Surrogate-model predictions

According to ML-r2SCAN+rVV10, Ir(001) on Ti5Si3(10−10) (Mn5Si3 structure) (remark: this method has passed no lab check, and failed one on pairs that react) has a work of separation of 5.72 J/m². At the ML-r2SCAN+rVV10 level, Ga2AsP(100) (P-4m2) [zincblende (110)] with a CoPt(100) (P4/mmm) overlayer (remark: this method failed a lab check: work of separation) shows a work of separation of 2.67 J/m². At the ML-r2SCAN+rVV10 level, Co2FeAl(100) (Fm-3m) with a ScSe(100) (Fm-3m) overlayer shows a work of separation of 2.76 J/m². According to ML-r2SCAN+rVV10, W5Si3(100) (I4/mcm) with a Ni3Se2(10-11) (R32) overlayer has a work of separation of 1.94 J/m². According to ML-r2SCAN+rVV10, Os(0001) on WB(112) (α-MoB structure) (remark: this method has passed no lab check, and failed one on pairs that react) has a work of separation of 5.29 J/m². According to ML-r2SCAN+rVV10, I4/m Ti5Se4(110) on Pmmn Cu3Al(100) has a work of separation of 1.43 J/m². According to ML-r2SCAN+rVV10, Fm-3m Cu(100) on Fd-3m ZrW2(111) has a work of separation of 4.14 J/m². According to ML-r2SCAN+rVV10, P-6m2 ZrTe(10-11) on Pm-3m CsPbBr3(110) (remark: this method failed a lab check: work of separation) has a work of separation of 1.28 J/m². According to ML-r2SCAN+rVV10, NdOBr(001) (P4/nmm) with a MnSb(10-10) (P63/mmc) overlayer (remark: this method failed a lab check: work of separation) has a work of separation of 0.17 J/m². At the ML-r2SCAN+rVV10 level, IrF3(10-14) (R-3c) with a CaO(100) (Fm-3m) overlayer shows a work of separation of 1.76 J/m². According to ML-r2SCAN+rVV10, P6/mmm ZrB2(10-11) on P63/mmc Pr(0001) has a work of separation of 2.75 J/m². According to ML-r2SCAN+rVV10, Pm-3m SrTl(110) on Pm-3m SrTiO3(100) (remark: this method failed a lab check: work of separation) has a work of separation of 1.64 J/m². At the ML-r2SCAN+rVV10 level, I4/mmm K2HgO2(001) on Fm-3m CaO(100) shows a work of separation of 0.32 J/m². At the ML-r2SCAN+rVV10 level, BaPd(010) (Cmcm) with a Nb4O5(100) (P42/nmc) overlayer shows a work of separation of 1.73 J/m². At the ML-r2SCAN+rVV10 level, PbS(111) (Fm-3m) with a K3OI(110) (Pm-3m) overlayer shows a work of separation of 0.94 J/m². According to ML-r2SCAN+rVV10, IrGe4(10-11) (P3121) with a La(0001) (P63/mmc) overlayer has a work of separation of 2.87 J/m².